Crystal  Symmetry  Case  Functional  Remark  Result
Cr  Im-3m  dilute Co solute  ML-r²SCAN  -  solution energy relative to the elemental solute 0.55 eV
amorphous 74.2SiO₂–22Al₂O₃–3.8K₂O (mol%)  -  -  ML-r²SCAN  a learned potential made the glass  static k value 5.10
LaIr₅/Ge(111) stack  -  -  ML-r²SCAN  -  interface energy -0.87 J/m2
Ac₂O₂Te (210)  #139  from the bulk band edges  ML-r²SCAN  -  E_vac − E_VBM 4.10 eV
UNi2Sn  Fm-3m  -  ML-r²SCAN  -  plasma frequency ωp 2.58 eV
Ta₂Si/AlGaAs₂(001) stack  -  -  ML-r²SCAN with HSE06 band edges  this method failed a lab check  ΦBn 0.85 eV
LiAgCdSiS₄  #82  Cr substitutional on Ag  an ML model of the study of a defect (r²SCAN+rVV10, against HSE06's band edges)  further charges may be stable  defect formation energy E_f (EF at midgap, most favorable chemical potentials) 1.49 eV
RuZn₃/H-terminated diamond(110) stack  -  -  ML-r²SCAN with HSE06 band edges  this method failed a lab check  ΦBn 4.91 eV